Ca3Pd7Ga4 (C2/m) by ML-r2SCAN => plasma energy 3.65 eV